Q: What does ML-HSE06 give for ZrIrSbO6 (P-1)?
A: The electronic polarisability is 14.6 Å³ per formula unit.

Task: estimate the ML-r2SCAN+U and PBEsol+U result for Cd3HfRe2O9 (C2).
Answer: electronic polarisability 31.7 Å³ per formula unit

Task: estimate the ML-HSE06 result for ZnGaBO4 (C222).
Answer: electronic polarisability 7.1 Å³ per formula unit

Q: What does ML-r2SCAN give for CuMg2AlSe4 (I-42m)?
A: The electronic polarisability is 27.1 Å³ per formula unit.

Q: What does ML-HSE06 give for Zn2Te2PdO4 (C2/c)?
A: The electronic polarisability is 21.4 Å³ per formula unit.

Task: estimate the ML-HSE06 result for MgCdS2 (Cm).
Answer: electronic polarisability 12.0 Å³ per formula unit

Task: estimate the ML-HSE06 result for KAc(SO4)2 (P-1).
Answer: electronic polarisability 14.0 Å³ per formula unit

Task: estimate the ML-HSE06 result for ZnCdSe2 (Cm).
Answer: electronic polarisability 15.2 Å³ per formula unit

Q: What does ML-r2SCAN+U and HSE06 give for CsCu(SeO3)F (P-6c2)?
A: The electronic polarisability is 12.0 Å³ per formula unit.

Task: estimate the ML-r2SCAN result for Ga12TiO20 (I23).
Answer: electronic polarisability 47.8 Å³ per formula unit

Task: estimate the ML-HSE06 result for Sr2SiSe4 (Ama2).
Answer: electronic polarisability 27.2 Å³ per formula unit

Q: What does ML-HSE06 give for SrMgSF2 (P4mm)?
A: The electronic polarisability is 8.0 Å³ per formula unit.

Task: estimate the ML-HSE06 result for Cs2Pd3O4 (Fmmm).
Answer: electronic polarisability 23.6 Å³ per formula unit

Task: estimate the ML-r2SCAN and r2SCAN+rVV10 result for BiInS3 (Cmc2_1).
Answer: electronic polarisability 21.0 Å³ per formula unit

Q: What does ML-r2SCAN give for KSmS2 (R-3m)?
A: The electronic polarisability is 13.9 Å³ per formula unit.

Q: What does ML-r2SCAN and r2SCAN+rVV10 give for Ba2Ca2BiSbSe (P-1)?
A: The electronic polarisability is 44.3 Å³ per formula unit.

Q: What does ML-HSE06 give for Ca3C3Se (P-6m2)?
A: The electronic polarisability is 18.1 Å³ per formula unit.

Q: What does ML-HSE06 give for Ba3Fe8HgS16 (P-3m1)?
A: The electronic polarisability is 85 Å³ per formula unit.

Task: estimate the ML-HSE06 result for Rb7Na2Ho2HgF18 (C2/c).
Answer: electronic polarisability 33.4 Å³ per formula unit

Task: estimate the ML-HSE06 result for Mg4Ti5SiO16 (Cm).
Answer: electronic polarisability 32.4 Å³ per formula unit

Q: What does ML-r2SCAN+U and HSE06 give for Ca2CoWO6 (C2/m)?
A: The electronic polarisability is 14.9 Å³ per formula unit.

Q: What does ML-r2SCAN give for Cu2BiAlS4 (I-4)?
A: The electronic polarisability is 29.1 Å³ per formula unit.

Q: What does ML-HSE06 give for Sb2GeS4 (Fd-3m)?
A: The electronic polarisability is 33.7 Å³ per formula unit.

Task: estimate the ML-r2SCAN result for TiTa(AsO4)3 (R3c).
Answer: electronic polarisability 27.5 Å³ per formula unit